{"formula": "Pd", "sg": "Fm-3m", "case": "dilute Cu solute", "xc": "ML-r2SCAN", "E_sol relative to the pure solute element [eV]": -0.19}
{"formula": "Ag2S2Se2SiZn", "sg": "C2", "case": "(031) surface plane", "xc": "ML-r2SCAN+rVV10", "γ_surf [J m-2]": 0.55}
{"formula": "GaInO5Sn", "sg": "P2/m", "xc": "ML-r2SCAN", "ΔH_f [eV/atom]": -1.91}
{"formula": "non-crystalline arsenic-antimony-tellurium (33 at.% As, 35 at.% Sb and 32 at.% Te)", "xc": "ML-r2SCAN+rVV10", "remark": "a learned potential made the glass", "energy of formation from the elements [eV/atom]": 0.08}
{"formula": "CsF4", "sg": "Pca21", "xc": "ML-r2SCAN", "estimated band-gap energy [eV]": 2.29}
{"formula": "Br4Cl2Cs2GaNa", "sg": "I4/mmm", "case": "(112) surface plane", "xc": "ML-r2SCAN+rVV10", "valence band maximum below the vacuum level [eV]": 6.55}
{"formula": "ruthenium", "sg": "P63/mmc", "case": "C as a dilute alloying solute", "xc": "ML-r2SCAN", "E_sol relative to the pure solute element [eV]": 2.29}
{"formula": "OsPd/HfO2 interface", "xc": "ML-r2SCAN", "remark": "a learned potential made the glass", "rigid work of separation [J m-2]": 1.31}
{"formula": "Na3TbHo3AgO8", "sg": "P-1", "case": "(21-1) surface", "xc": "ML-r2SCAN", "remark": "4f levels left out", "valence band maximum below the vacuum level [eV]": 4.36}
{"formula": "monoclinic TiO(001)/cubic GaP(110)", "xc": "ML-r2SCAN+rVV10 with HSE06 band edges", "remark": "this method failed a lab check", "E_c − E_F at the interface [eV]": 1.22}
{"formula": "Gd2MgNi2", "sg": "P4/mbm", "xc": "ML-r2SCAN", "elastic shear modulus [GPa]": 27.9}
{"formula": "TaTe4Zr4", "sg": "I4/m", "case": "(110) surface plane", "xc": "ML-r2SCAN", "adsorption energy E_ads of F at the r2SCAN level [eV]": -1.81}
{"formula": "orthorhombic P2O5(100) grown on tetragonal Ga2AsP(100) [zincblende (110)]", "xc": "ML-r2SCAN+rVV10 with HSE06 band edges", "hole barrier from P2O5 into Ga2AsP [eV]": -6.18}
{"formula": "Ag(110)–1L ZrNCl interface", "xc": "ML-r2SCAN+rVV10 with HSE06 band edges", "remark": "this method failed a lab check", "E_c − E_F at the interface [eV]": 0.08}
{"formula": "hexagonal CaIn2P2(0001) on top of cubic BaSnO3(100)", "xc": "ML-r2SCAN+rVV10", "remark": "this method failed a lab check", "ideal work of separation [J m-2]": 1.66}
{"formula": "Si18C19", "sg": "Cm", "case": "B on C's site", "xc": "ML-HSE06", "remark": "further charges may be stable", "acceptor ionization energy (0/−) [eV]": 0.68}